A fitted model's guesses for known or invented materials

Task: estimate the ML-DFT-r2SCAN result for MgRh3B2 (I422).
Answer: fraction of daylight transmitted by a 10-nm-thick film 28.4 %

Q: What does ML-DFT-r2SCAN give for Sc$_2$NiI (Amm2)?
A: The fraction of daylight transmitted by a 10-nm-thick film is 35.3 %.

Task: estimate the ML-DFT-r2SCAN result for SrCa$_2$Ag$_2$ (P4/mbm).
Answer: fraction of daylight transmitted by a 10-nm-thick film 48.5 %

Q: What does ML-DFT-r2SCAN give for MgPdCo2 (Cmcm)?
A: The fraction of daylight transmitted by a 10-nm-thick film is 25.3 %.

Task: estimate the ML-DFT-r2SCAN result for Cs$_4$Hf$_2$Si$_2$Rh$_6$N (P1).
Answer: fraction of daylight transmitted by a 10-nm-thick film 38.6 %

Q: What does ML-DFT-r2SCAN give for ScHf2C3 (P-3m1)?
A: The fraction of daylight transmitted by a 10-nm-thick film is 41.5 %.

Task: estimate the ML-DFT-r2SCAN result for IrCdGe (P4/nmm).
Answer: fraction of daylight transmitted by a 10-nm-thick film 26.3 %

Task: estimate the ML-DFT-r2SCAN result for Pd$_2$HfGa (Pmmn).
Answer: fraction of daylight transmitted by a 10-nm-thick film 25.2 %

Task: estimate the ML-r2SCAN+rVV10 result for AgGe$_2$As$_3$ (Cc).
Answer: fraction of daylight transmitted by a 10-nm-thick film 31.4 %

Task: estimate the ML-DFT-r2SCAN result for BaAuSi$_3$ (I4mm).
Answer: fraction of daylight transmitted by a 10-nm-thick film 21.7 %

Task: estimate the ML-DFT-r2SCAN result for Mg$_2$Ni$_3$Al (R-3m).
Answer: fraction of daylight transmitted by a 10-nm-thick film 32.3 %

Task: estimate the ML-DFT-r2SCAN result for La3AgIr2 (Ibam).
Answer: fraction of daylight transmitted by a 10-nm-thick film 31.6 %

Q: What does ML-DFT-r2SCAN give for Ga$_4$PtSnO (Cmcm)?
A: The fraction of daylight transmitted by a 10-nm-thick film is 17.1 %.

Q: What does ML-DFT-r2SCAN give for Ni6RhGa (Pm-3)?
A: The fraction of daylight transmitted by a 10-nm-thick film is 19.0 %.

Task: estimate the ML-DFT-r2SCAN result for Ca$_2$Pt$_2$ZnIn$_3$ (Cm).
Answer: fraction of daylight transmitted by a 10-nm-thick film 31.2 %

Task: estimate the ML-DFT-r2SCAN result for Zr$_3$Cu$_2$Sn$_3$ (P-62m).
Answer: fraction of daylight transmitted by a 10-nm-thick film 23.2 %

Q: What does ML-r2SCAN+rVV10 give for Sc$_2$ZrSe$_4$ (C2/m)?
A: The fraction of daylight transmitted by a 10-nm-thick film is 65.6 %.

Q: What does ML-DFT-r2SCAN give for Sc$_5$Ru$_4$Os (P4/mmm)?
A: The fraction of daylight transmitted by a 10-nm-thick film is 38.2 %.

Task: estimate the ML-DFT-r2SCAN result for Sr$_2$NiAg$_3$Au$_4$ (P-4m2).
Answer: fraction of daylight transmitted by a 10-nm-thick film 35.3 %

Q: What does ML-DFT-r2SCAN give for HfW (Cmmm)?
A: The fraction of daylight transmitted by a 10-nm-thick film is 27.9 %.

Task: estimate the ML-DFT-r2SCAN result for RuSc$_4$Pt$_5$ (P4/mmm).
Answer: fraction of daylight transmitted by a 10-nm-thick film 35.1 %

Q: What does ML-DFT-r2SCAN give for Mg$_2$Ni$_3$Ga$_2$ (C2/m)?
A: The fraction of daylight transmitted by a 10-nm-thick film is 33.2 %.

Task: estimate the ML-DFT-r2SCAN result for Sr$_2$Ga$_3$InGe$_4$ (P-4m2).
Answer: fraction of daylight transmitted by a 10-nm-thick film 17.6 %

Q: What does ML-DFT-r2SCAN give for V2MoCr (F-43m)?
A: The fraction of daylight transmitted by a 10-nm-thick film is 13.2 %.

Q: What does ML-DFT-r2SCAN give for Mg$_4$Ni$_7$Sb$_6$ (P-4m2)?
A: The fraction of daylight transmitted by a 10-nm-thick film is 37.2 %.

Task: estimate the ML-DFT-r2SCAN result for Nb$_3$TiSi$_2$Sb$_2$ (P3m1).
Answer: fraction of daylight transmitted by a 10-nm-thick film 23.5 %

Q: What does ML-DFT-r2SCAN give for LaCa (Cmcm)?
A: The fraction of daylight transmitted by a 10-nm-thick film is 32.4 %.

Q: What does ML-DFT-r2SCAN give for Fe$_2$S$_3$Si (Pmm2)?
A: The fraction of daylight transmitted by a 10-nm-thick film is 45.4 %.

Task: estimate the ML-DFT-r2SCAN result for Y$_2$CrSn$_8$ (P4/mmm).
Answer: fraction of daylight transmitted by a 10-nm-thick film 17.0 %

Task: estimate the ML-DFT-r2SCAN result for Sr3Zn (Imm2).
Answer: fraction of daylight transmitted by a 10-nm-thick film 55.3 %

Q: What does ML-r2SCAN+rVV10 give for Y$_5$Te$_5$S$_2$ (C2/m)?
A: The fraction of daylight transmitted by a 10-nm-thick film is 67.8 %.

Q: What does ML-DFT-r2SCAN give for SrCu$_4$P$_3$ (P4/mmm)?
A: The fraction of daylight transmitted by a 10-nm-thick film is 45.0 %.